A fitted model's guesses for possibly hypothetical materials (not simulated directly):

| Compound | Symmetry | Functional | Bulk modulus [GPa] |
|---|---|---|---|
| Li₅MgNi₂ScIrO₁₀ | C2 | ML-r²SCAN | 121 |
| TlGe2O4 | Pmmm | ML-r²SCAN+U | 42.0 |